tetragonal CoSi₂W (space group P4/mmm) by ML-DFT (r2SCAN) -> σ_abs/V for a small spherical nanoparticle in water at λ = 400–700 nm 13 μm²/μm³
monoclinic Ga₈Tb₃ (space group C2/m) by ML-DFT (r2SCAN) -> σ_abs/V for a small spherical nanoparticle in water at λ = 400–700 nm 11 μm²/μm³
orthorhombic ordered Ba₀.₅Sr₀.₅Sn₂Rh (space group Amm2) by ML-DFT (r2SCAN) -> σ_abs/V for a small spherical nanoparticle in water at λ = 400–700 nm 18 μm²/μm³
Ni2InSn6 (space group P-31m) by ML-DFT (r2SCAN) -> σ_abs/V for a small spherical nanoparticle in water at λ = 400–700 nm 10 μm²/μm³